Approximate values from a learned model:

ML-r²SCAN run on cubic Ca6Sn2NS (Fm-3m), (100) facet finished: γ_surf = 0.72 J/m^2
ML-r²SCAN run on triclinic Ba8Zr7PtO24 (P-1), (20-1) facet finished: γ_surf = 1.21 J/m^2
ML-r2SCAN+D4 run on Sn3SiS8 (C2/m), (31-2) surface finished: γ_surf = 0.30 J/m^2
ML-r²SCAN run on orthorhombic TiP4O12 (Pbcn), (111) facet finished: γ_surf = 0.82 J/m^2
ML-r²SCAN run on cubic Ca2Sm6CP6 (Fm-3m), (111) facet finished: γ_surf = 0.92 J/m^2
ML-r²SCAN run on orthorhombic Sc2Pd3Zn9 (Cmcm), (100) facet finished: γ_surf = 1.37 J/m^2
ML-r²SCAN run on PbZr2TiO8 (I-42m), (110) surface finished: γ_surf = 1.15 J/m^2
ML-r²SCAN run on MnScInS3 (Cmcm), (010) surface finished: γ_surf = 0.14 J/m^2
ML-GGA-PBEsol run on cubic PrTiRu2 (Fm-3m), (111) facet finished: γ_surf = 1.45 J/m^2
ML-r²SCAN run on Mg2SnP2Te (I-4m2), (102) surface finished: γ_surf = 0.62 J/m^2
ML-r2SCAN+rVV10 run on BaY2S4 (I-42d), (110) surface finished: γ_surf = 0.84 J/m^2
ML-r²SCAN run on monoclinic TaCrC (Cm), (010) facet finished: γ_surf = 2.83 J/m^2